Machine-learning estimates, not calculations

ML-r2SCAN+rVV10 predicts that Fm-3m Li2S(111) on Fm-3m RaF2(111) has a work of separation (WoS) of 0.56 J/m².
ML-r2SCAN+rVV10 gives Im-3m Cr(110) on Cmcm NbB(010) a work of separation (WoS) of 3.93 J/m².
ML-r2SCAN+rVV10 gives the IrO2(100)/TaNi2(001) interface a work of separation (WoS) of 3.83 J/m².
ML-r2SCAN+rVV10 gives the LaPd3(100)/Er(10-10) interface a work of separation (WoS) of 3.85 J/m².
ML-r2SCAN+rVV10 gives the FeAl3Si2(001)/InAs(100) interface (remark: this method failed a lab check: work of separation) a work of separation (WoS) of 2.13 J/m².
ML-r2SCAN+rVV10 gives the rhombohedral LaAlO3(01-12)/ZnGeP2(100) interface a work of separation (WoS) of 1.6 J/m².
ML-r2SCAN+rVV10 gives Fm-3m PtSn2(110) on P6/mmm ZrB2(10-11) a work of separation (WoS) of 2.17 J/m².
ML-r2SCAN+rVV10 predicts that the Cu(001)–Li2CO3(001) interface (remark: this method failed a lab check: a work of adhesion's change between two substrates) has an interfacial cleavage energy of 0.48 J/m².
ML-r2SCAN+rVV10 gives the HoS(100)/ZrSi2(001) interface a work of separation (WoS) of 1.55 J/m².
ML-r2SCAN+rVV10 gives Fm-3m PbS(110) on Pnnm In4Se3(010) a work of separation (WoS) of 0.46 J/m².
ML-r2SCAN+rVV10 gives the YbIn(110)/PtSi(101) interface a work of separation (WoS) of 2.82 J/m².
ML-r2SCAN+rVV10 predicts that the hexagonal C(0001)/wurtzite CuI(0001)B interface (remark: this method failed a lab check: work of separation) has a work of separation (WoS) of 0.22 J/m².
ML-r2SCAN+rVV10 predicts that the NbC(100)/NbB2(10-11) interface has a work of separation (WoS) of 2.26 J/m².
ML-r2SCAN+rVV10 predicts that the PtIn2(111)/Pt2Si(112) interface has a work of separation (WoS) of 2.09 J/m².
ML-r2SCAN+rVV10 gives the Sc3InN(110)/FeAl6(100) interface a work of separation (WoS) of 2.31 J/m².
ML-r2SCAN+rVV10 predicts that the Sr3V2O8(0001)/GaP(110) interface has a work of separation (WoS) of 0.43 J/m².
ML-r2SCAN+rVV10 predicts that P63/mmc Hf3Al3C5(0001) on Fm-3m Co2MnSn(111) has a work of separation (WoS) of 3.97 J/m².
ML-r2SCAN+rVV10 predicts that the Ru5Si3(110)/PtGe(101) interface has a work of separation (WoS) of 3.73 J/m².
ML-r2SCAN+rVV10 predicts that the MnSb(10-10)/Be(10-11) interface has a work of separation (WoS) of 2.03 J/m².
ML-r2SCAN+rVV10 gives P63/mmc K3P(10-10) on Fddd Ag2SO4(001) a work of separation (WoS) of 0.87 J/m².
ML-r2SCAN+rVV10 predicts that the GaAs(100)/Si(110) interface has a work of separation (WoS) of 2.37 J/m².
ML-r2SCAN+rVV10 gives the YCo5(11-21)/IrO2(110) interface a work of separation (WoS) of 3.37 J/m².
ML-r2SCAN+rVV10 gives the Co2AlSi2(01-11)/Pd3Sn(110) interface a work of separation (WoS) of 3.21 J/m².
ML-r2SCAN+rVV10 gives the Rh(100)/TaC(100) interface a work of separation (WoS) of 3.81 J/m².
ML-r2SCAN+rVV10 predicts that the BaAgSb(0001)/hexagonal MoS2(0001) interface has a work of separation (WoS) of 0.59 J/m².
ML-r2SCAN+rVV10 predicts that the HoRh(100)/TaS2(0001) interface has a work of separation (WoS) of 2.8 J/m².
ML-r2SCAN+rVV10 gives the Rb2S(110)/Ca3WO6(010) interface a work of separation (WoS) of 1.16 J/m².
ML-r2SCAN+rVV10 gives the TiB(001)/Cu2GeTe3(010) interface a work of separation (WoS) of 2.57 J/m².
ML-r2SCAN+rVV10 gives the CrO2(101)/TbHg(100) interface a work of separation (WoS) of 4.59 J/m².
ML-r2SCAN+rVV10 predicts that the tetragonal PbTiO3(100)/LaCuOS(102) interface has a work of separation (WoS) of 1.48 J/m².
ML-r2SCAN+rVV10 gives the In(101)/SrAl4O7(110) interface (remark: this method failed a lab check: work of separation) a work of separation (WoS) of 1.01 J/m².
ML-r2SCAN+rVV10 gives P63/mmc Ta2AlC(0001) on Fm-3m ZrB12(100) a work of separation (WoS) of 5.07 J/m².